# Approximate values from a learned model for real and hypothetical materials

amorphous Co85Ta15
functional: ML-DFT (r2SCAN)
remark: a learned potential made the glass
density ρ: 10.82 g/cc

amorphous Al₂O₃–SiO₂–ZrO₂ (48.1 mol% Al₂O₃, 32.6 mol% SiO₂, 19.3 mol% ZrO₂)
functional: ML-r2SCAN+rVV10
remark: a learned potential made the glass
density ρ: 3.31 g/cc

amorphous SnO₂–Sc₂O₃ (77.3 mol% SnO₂, 22.7 mol% Sc₂O₃)
functional: ML-r2SCAN+rVV10
remark: a learned potential made the glass
density ρ: 5.69 g/cc

amorphous Ti70Ba21Nb9 oxide
functional: ML-r2SCAN+rVV10
remark: a learned potential made the glass
density ρ: 4.40 g/cc

amorphous Al₂O₃–ZrO₂ (83.5 mol% Al₂O₃, 16.5 mol% ZrO₂)
functional: ML-r2SCAN+rVV10
remark: a learned potential made the glass
density ρ: 3.44 g/cc

amorphous Mg₀.₄Hf₀.₃₃Y₀.₂₇O₀.₅₉N₀.₅₉
functional: ML-r2SCAN+rVV10
remark: a learned potential made the glass
density ρ: 6.20 g/cc

amorphous Zr30Al30Hf21La19 oxynitride with 8% N
functional: ML-r2SCAN+rVV10
remark: a learned potential made the glass
density ρ: 6.00 g/cc

amorphous ZrO₂–SiO₂–Nb₂O₅ (59.3 mol% ZrO₂, 30.8 mol% SiO₂, 9.9 mol% Nb₂O₅)
functional: ML-r2SCAN+rVV10
remark: a learned potential made the glass
density ρ: 4.40 g/cc

amorphous Nb₂O₅–GeO₂–TiO₂ (56.2 mol% Nb₂O₅, 29.7 mol% GeO₂, 14.1 mol% TiO₂)
functional: ML-r2SCAN+rVV10
remark: a learned potential made the glass
density ρ: 4.08 g/cc

amorphous TiO₂–Lu₂O₃ (78.8 mol% TiO₂, 21.2 mol% Lu₂O₃)
functional: ML-r2SCAN+rVV10
remark: a learned potential made the glass
density ρ: 5.94 g/cc

amorphous Zr51Ti23Hf17Ta9 oxide
functional: ML-r2SCAN+rVV10
remark: a learned potential made the glass
density ρ: 6.15 g/cc

amorphous HfO₂–SiO₂–MgO (70 mol% HfO₂, 17 mol% SiO₂, 13 mol% MgO)
functional: ML-r2SCAN+rVV10
remark: a learned potential made the glass
density ρ: 7.70 g/cc

amorphous Al₁₀Se₅₇S₃₃ (at.%)
functional: ML-r2SCAN+rVV10
remark: a learned potential made the glass
density ρ: 3.38 g/cc

amorphous La15Si5Te80
functional: ML-r2SCAN+rVV10
remark: a learned potential made the glass
density ρ: 5.54 g/cc

amorphous Si91Zr9 oxynitride with 9% N
functional: ML-r2SCAN+rVV10
remark: a learned potential made the glass
density ρ: 2.53 g/cc

amorphous In72Ge23Sn5 oxide
functional: ML-r2SCAN+rVV10
remark: a learned potential made the glass
density ρ: 6.35 g/cc